Surrogate-model predictions

- silicon (Si), Se_{Si}-Na_{i} associate: estimated HSE06 binding energy of the complex (positive = bound) for Fermi level at the valence band maximum -0.75 eV
- 4H-silicon carbide in P63mc, Au_{C}-O_{i} associate: ML-HSE06 binding energy of the complex (positive = bound) for Au_{C}^{+} + O_{i}^{0} -> (Au_{C}-O_{i})^{+} 1.36 eV
- HfZrO4 in Pc, Ca on Zr's site next to Si on Zr's site, an ordered alloy: ML-estimated HSE06 binding energy of the complex (positive = bound) for Ca_{Zr}^{2-} + Si_{Zr}^{2-} -> (Ca_{Zr}-Si_{Zr})^{4-} -0.22 eV
- β-gallium(III) oxide, As_{O}-Re_{Ga} associate: ML-estimated HSE06 binding energy of the complex (positive = bound) for Fermi level at the host's own trapped hole's level -3.86 eV
- monoclinic HfO2 in P21/c, Si on Hf's site next to interstitial Li: ML-HSE06 binding energy of the complex (positive = bound) for Si_{Hf}^{0} + Li_{i}^{+} -> (Si_{Hf}-Li_{i})^{+} 0.9 eV
- α-aluminum oxide in R-3c, Ca_{Al}-Na_{i} associate: estimated HSE06 binding energy of the complex (positive = bound) for Ca_{Al}^{+} + Na_{i}^{+} -> (Ca_{Al}-Na_{i})^{2+} 0.08 eV
- 2H-MoS2 in P63/mmc, As on S's site next to a vacancy of S: ML-predicted HSE06 binding energy of the complex (positive = bound) for Fermi level in the middle of the gap 0.28 eV
- gallium(III) nitride (GaN), Be_{i}-F_{i} associate: ML-estimated HSE06 binding energy of the complex (positive = bound) for Fermi level in the middle of the gap 1.62 eV
- bixbyite indium(III) oxide in Ia-3, Fe_{i}-Li_{i} associate: ML-predicted HSE06 binding energy of the complex (positive = bound) for Fe_{i}^{+} + Li_{i}^{+} -> (Fe_{i}-Li_{i})^{2+} -0.26 eV
- hafnon (hafnium orthosilicate), S_{O}-W_{Hf} associate: estimated HSE06 binding energy of the complex (positive = bound) for neutral defects 0.77 eV
- 2H-tungsten diselenide in P63/mmc, Mo_{W}-Be_{i} associate: estimated HSE06 binding energy of the complex (positive = bound) for neutral defects -0.05 eV
- rhombohedral perovskite LAO, Fe_{La}-Fe_{La} associate: ML-predicted HSE06 binding energy of the complex (positive = bound) for Fe_{La}^{+} + Fe_{La}^{+} -> (Fe_{La}-Fe_{La})^{2+} 0.31 eV
- diamond (carbon), substitutional B next to vanadium in an interstitial position: ML-estimated HSE06 binding energy of the complex (positive = bound) for B_{C}^{-} + vanadium_{i}^{+} -> (B_{C}-vanadium_{i})^{0} 1.53 eV
- aluminum nitride (AlN), Sr_{Al}-Be_{i} associate: ML-HSE06 binding energy of the complex (positive = bound) for Sr_{Al}^{0} + Be_{i}^{2+} -> (Sr_{Al}-Be_{i})^{2+} 1.02 eV
- monoclinic ZrO2 in P21/c, Ga on Zr's site next to interstitial Fe: ML-estimated HSE06 binding energy of the complex (positive = bound) for Ga_{Zr}^{-} + Fe_{i}^{-} -> (Ga_{Zr}-Fe_{i})^{2-} 0.55 eV
- alpha-quartz silicon dioxide, As_{Si}-Na_{i} associate: ML-HSE06 binding energy of the complex (positive = bound) for As_{Si}^{-} + Na_{i}^{-} -> (As_{Si}-Na_{i})^{2-} 0.82 eV
- cubic yttria in Ia-3, Mg_{Y}-Ni_{i} associate: ML-predicted HSE06 binding energy of the complex (positive = bound) for Mg_{Y}^{-} + Ni_{i}^{0} -> (Mg_{Y}-Ni_{i})^{-} 0.47 eV
- InGaZnO4 in P2/m, B on Zn's site next to Zr on Ga's site, an ordered alloy: ML-predicted HSE06 binding energy of the complex (positive = bound) for B_{Zn}^{+} + Zr_{Ga}^{+} -> (B_{Zn}-Zr_{Ga})^{2+} -0.05 eV
- zinc telluride (ZnTe), Mo_{Zn}-Sc_{Zn} associate: estimated HSE06 binding energy of the complex (positive = bound) for Mo_{Zn}^{0} + Sc_{Zn}^{-} -> (Mo_{Zn}-Sc_{Zn})^{-} 0.31 eV
- hexagonal lanthana in P-3m1, F_{O}-Se_{O} associate: surrogate HSE06 binding energy of the complex (positive = bound) for neutral defects 0.3 eV
- zinc-blende GaAs in F-43m, Mg on Ga's site next to Nb on Ga's site: ML-HSE06 binding energy of the complex (positive = bound) for Mg_{Ga}^{-} + Nb_{Ga}^{0} -> (Mg_{Ga}-Nb_{Ga})^{-} 0.05 eV
- tetragonal SrTiO3 in I4/mcm, P on Sr's site next to Sn on Ti's site: ML-estimated HSE06 binding energy of the complex (positive = bound) for Fermi level at the host's own trapped hole's level 0.07 eV
- magnesia (MgO), Sn_{Mg}-Mn_{i} associate: surrogate HSE06 binding energy of the complex (positive = bound) for Sn_{Mg}^{2+} + Mn_{i}^{2+} -> (Sn_{Mg}-Mn_{i})^{4+} -1.6 eV
- germanium (Ge), Sn_{Ge}-Zn_{Ge} associate: ML-HSE06 binding energy of the complex (positive = bound) for neutral defects 0.1 eV
- anatase (titania), Mg_{Ti}-Sr_{Ti} associate: surrogate HSE06 binding energy of the complex (positive = bound) for Mg_{Ti}^{0} + Sr_{Ti}^{0} -> (Mg_{Ti}-Sr_{Ti})^{0} 0.91 eV
- indium(III) phosphide (InP), Be_{In}-Ga_{P} associate: estimated HSE06 binding energy of the complex (positive = bound) for neutral defects 1.43 eV
- CuAu-I ordered In0.5Ga0.5As, Fe_{Ga}-Ga_{As} associate, long-range-ordered alloy: ML-estimated HSE06 binding energy of the complex (positive = bound) for Fermi level at the conduction band minimum 0.35 eV
- BN in F-43m, Be on B's site next to Hf on B's site: ML-predicted HSE06 binding energy of the complex (positive = bound) for Be_{B}^{-} + Hf_{B}^{0} -> (Be_{B}-Hf_{B})^{-} 0.23 eV
- zinc-blende Si0.5Ge0.5 in F-43m, Na_{i}-O_{i} associate, long-range-ordered alloy: ML-HSE06 binding energy of the complex (positive = bound) for neutral defects 0.33 eV
- tetragonal rutile stannic oxide, Ta_{Sn}-Ta_{Sn} associate: surrogate HSE06 binding energy of the complex (positive = bound) for Ta_{Sn}^{+} + Ta_{Sn}^{+} -> (Ta_{Sn}-Ta_{Sn})^{2+} -0.21 eV